Predictions of a model fitted to DFT (not calculations):

Crystal & Symmetry & System & Functional & Remark & Result \\
\hline
I-42m Cu2CdGeSe4(001) on P-3m1 HfS2(0001) & - & - & ML-r2SCAN+rVV10 with HSE06 band edges & - & VBO (Cu$_2$CdGeSe$_4$ − HfS$_2$) 1.20 eV \\
B$_{0.9}$Zn$_{0.1}$O$_{1.45}$–WS$_2$ monolayer interface & - & - & ML-r2SCAN with hybrid band edges & a learned potential made the glass; this method failed a lab check & CBO (B$_{0.9}$Zn$_{0.1}$O$_{1.45}$ − WS$_2$) 2.72 eV \\
non-crystalline silicon lanthanum strontium oxide (Si$_{0.45}$La$_{0.33}$Sr$_{0.22}$O$_{1.615}$) & - & - & ML-DFT-HSE06 & a learned potential made the glass & estimated band gap including tail states 5.52 eV \\
Sb$_2$HAg$_2$ClN$_2$S$_2$ & P2$_1$/c & - & ML-r2SCAN+rVV10 & - & shear modulus 11.5 GPa \\
NbFeS$_2$ in bilayer form & - & - & ML-r2SCAN+rVV10 & this method failed a lab check & ideal work of separation 0.367 J/m2 \\
Al$_2$AuZr$_2$ & C2/m & - & ML-DFT-r2SCAN & - & Drude plasma frequency 2.99 eV \\
V3InC2 & P6/mmm & neutral In vacancy, In-rich & ML-DFT-r2SCAN & - & defect formation energy 1.55 eV \\
Ni$_6$BeBP$_3$ & R$\bar{3}$m & - & ML-r2SCAN, quasi-harmonic to first order & - & α$_V$/3 at 300 K (r2SCAN) 11.3 ppm/K \\